Please note that all values here are machine-learned estimates of the indicated method's results, not actual calculations or measurements. Some random noise has been added.

Within the ML-DFT-r2SCAN approximation, the interfacial work of separation for the Co (0001)-on-Al-ended Ti2AlC (0001) (211 MAX structure) interface carrying 1/4 ML of B (remark: not checked against measurements) takes the value 4.2 J m-2.
Note on an overlayer of Cu (111) on CaO (001) (rock salt structure) with 0.13 ML of S at the buried interface (remark: not checked against measurements): relaxed work of separation with ML-DFT-r2SCAN is 0.2 J m-2.
In the case of Ag (001)/MgF2 (100) (rutile structure) with Al at a dose of 6.0e14 cm^-2 between film and substrate (remark: this method failed a lab check: a work of adhesion's change between two substrates), the relaxed work of adhesion from ML-r2SCAN+rVV10 is 0.6 J m-2.
The ML-r2SCAN+rVV10 result for the work of separation of the interface between Pd (111) and VB (111) (CrB structure) containing S impurities at 2.9e14 cm⁻² (remark: this method has passed no lab check, and failed one on pairs that react) is 2.9 J m-2.
At the ML-DFT-r2SCAN level, the work of separation for the Ni (111)/HfO2 (001) (baddeleyite structure) stack with O impurities at 1.1e15 cm⁻² between the layers (remark: not checked against measurements) is about 0.2 J m-2.
For the Cd (0001)/YTaO4 (-111) (M′-fergusonite structure) stack with P at a coverage of 1/2 ML between the layers (remark: this method failed a lab check: a work of adhesion's change between two substrates), the film-substrate work of separation (including relaxation, with the impurity remaining on the surface where it is more stable) at the ML-r2SCAN+rVV10 level of theory is 0.5 J m-2.
ML-r2SCAN+rVV10 | the W (110)/C-ended W2C (110) (ζ-Fe2N structure) stack with 7.5e14 atoms/cm² of S between the layers (remark: this method has passed no lab check, and failed one on pairs that react) | relaxed separation work (lower of the values for leaving the impurity on the film or on the substrate) | about 1.1 J m-2
In the ML-DFT-r2SCAN description of the Os (0001)/VB (111) (CrB structure) interface after the addition of 7.6 atoms/nm² of H (remark: not checked against measurements), the work of separation (relaxed separated slabs minus the joined interface, per unit area, with the impurity on its preferred side) is 3.2 J m-2.
For the work of separation (relaxed separated slabs minus the joined interface, per unit area, with the impurity on its preferred side) for a film of Ag (001) on ZrO2 (001) (tetragonal zirconia structure) with 6.2e14 atoms/cm² of Ti at the interface (remark: this method failed a lab check: a work of adhesion's change between two substrates), the ML-r2SCAN+rVV10 value is 2.4 J m-2.
The ML-DFT-r2SCAN functional places the work of separation (relaxed separated slabs minus the joined interface, per unit area, with the impurity on its preferred side) for an interface holding a sheet density of 1.0e15 S atoms per cm² between Pt (111) and SiO2 (001) (α-cristobalite structure) (remark: not checked against measurements) at 0.16 J m-2.
Density functional theory with ML-r2SCAN+rVV10 puts the work of separation (relaxed, with the impurity staying on whichever surface gives the lower energy) for Cu (111) bonded to Sr-ended SrMoO3 (001) (cubic perovskite structure) with a sheet density of 3.8e14 S atoms per cm² in between (remark: this method has passed no lab check, and failed one on pairs that react) at about 1.3 J m-2.
Question: For the Pb (111)/Ti-ended Ti2AlC (0001) (211 MAX structure) interface after the addition of S at an areal density of 4.1 nm^-2 (remark: this method has passed no lab check, and failed one on pairs that react), what is the relaxed work of adhesion in ML-r2SCAN+rVV10? Answer: about 1.1 J m-2.
If ML-r2SCAN+rVV10 is used for Ru (0001) on BaO-ended BaZrO3 (001) (cubic perovskite structure) with a sheet density of 1.3e15 H atoms per cm² between them (remark: this method failed a lab check: a work of adhesion's change between two substrates), the resulting relaxed interfacial work of separation is about 1.0 J m-2.
